crystal, space group, system, theory, remark, result
Ag, -, Zr at infinite dilution, ML-r2SCAN, -, impurity solution energy relative to its pure element 0.39 eV
"glassy S-Sb-Ge (41 at.% Sb and 14 at.% Ge, balance S)", -, -, ML-r2SCAN+rVV10, a learned potential made the glass, elastic modulus (E) 24.7 GPa
NbPt2 on ZnO(000-1), -, -, ML-r2SCAN with HSE06 band edges, this method failed a lab check, n-type Schottky barrier height 0.41 eV
Ti9Hg4Pb2Se6, P-31m, -, ML-r2SCAN, -, bare plasma frequency ωpl 2.42 eV
BaAl2Te4, P4/nbm, antisite Al on the Ba sublattice, ML-r2SCAN+rVV10 with HSE06 band edges, further charges may be stable, donor level (+/0) above Ev 0.93 eV
MnPt(110) (P4/mmm)/AgYTe2(001) (P-421m) stack, -, -, ML-r2SCAN+rVV10 with HSE06 band edges, this method failed a lab check, n-type Schottky barrier height 0.52 eV
YScTeO6, P-31c, -, ML-r2SCAN, -, B0 148 GPa
PdNi2Bi4, Cmcm, "Bi and Pd on each other's sites, charge: 0", ML-r2SCAN+rVV10, -, defect formation energy E_form of a closely spaced antisite pair 1.94 eV
TiO2-terminated BaTiO3(001) with a RuAl(110) overlayer, -, -, ML-r2SCAN+rVV10 with HSE06 band edges, -, n-type Schottky barrier height 0.11 eV
(01-13)-oriented Mg6AgAu3 surface, P-3m1, -, ML-r2SCAN, -, workfunction 3.92 eV
Ti, P6/mmm, dilute Rh solute, ML-r2SCAN, -, impurity solution energy relative to its pure element -0.98 eV
RbMgCrCl6, P312, -, ML-r2SCAN+U+rVV10, -, electron effective mass 18.2 mₑ
Sr2FeO3Cl, P4/nmm, at 300 K, ML-r2SCAN+U, -, κ_lat without phonon-isotope scattering 3.7 W m-1 K-1
RhSbSe, P213, As on Se's site, ML-HSE06, further charges may be stable, acceptor level (0/−) above Ev 0.00 eV
C20H16Cl2N2O4Zn2, P-1, -, "ML-r2SCAN+rVV10, with HSE06's ε∞", -, static k value 4.08
Ti2CCl2–1L BiOBr interface, -, -, ML-r2SCAN+rVV10, -, unrelaxed separation energy per unit area 0.23 J m-2
Y2C(10-14) (R-3m)/MoO3(100) (Pnma) stack, -, -, ML-r2SCAN+rVV10 with HSE06 band edges, this method failed a lab check, n-type Schottky barrier height 0.26 eV
AgAu4Zn2Al, P4/mmm, "neutral vacant Zn site, Zn-rich", ML-r2SCAN, -, E_f 0.44 eV
Cmc21 SrBi2Ta2O9(110) on Fd-3m Si(110), -, -, ML-r2SCAN+rVV10 with HSE06 band edges, -, barrier height for holes going from SrBi2Ta2O9 to Si -2.98 eV
Ba2BiSbS5, Cmc21, -, ML-HSE06, -, predicted band gap 1.00 eV
K2CuTiO4, C2/c, -, "ML-r2SCAN+U, with HSE06's ε∞", -, static k value 9.4
La2SiO5(100) with an Ir(111) overlayer, -, -, ML-r2SCAN+rVV10 with HSE06 band edges, -, n-type Schottky barrier height 3.47 eV
BeAs2N4, Fd-3m, -, ML-r2SCAN, -, electronic dielectric permittivity εel (r2SCAN meta-GGA) 6.64
P4/mmm CoPt(001) on Pnma YAlO3(001), -, -, ML-r2SCAN+rVV10, this method failed a lab check, work of separation 1.89 J m-2
(131)-oriented Dy2Ir2In surface, Cmmm, -, ML-r2SCAN, -, surface formation energy 1.29 J m-2
amorphous Ge27Sb18As55, -, -, ML-r2SCAN+D3, a learned potential made the glass, predicted band gap Eg excluding band-tail states 1.21 eV
film of PtGe2 on 4H-SiC(000-1), -, -, ML-r2SCAN with HSE06 band edges, this method failed a lab check, n-type Schottky barrier height 1.33 eV
(210)-oriented Sc3Ta10TiN21 surface, Pa-3, -, ML-r2SCAN, -, VBM depth below vacuum 5.26 eV
glassy niobium bismuth oxide (Bi/(Nb+Bi) = 0.49), -, -, ML-r2SCAN, a learned potential made the glass, static relative permittivity εr 28.8
La2PdSn2, C2/m, -, ML-r2SCAN, -, bare plasma frequency ωpl 1.92 eV
"glassy S-Ge-Sb (36 at.% Ge and 15 at.% Sb, balance S)", -, -, ML-r2SCAN+D3, a learned potential made the glass, formation energy per atom -0.15 eV/atom
W, -, Se at infinite dilution, ML-r2SCAN, -, impurity solution energy relative to its pure element 3.00 eV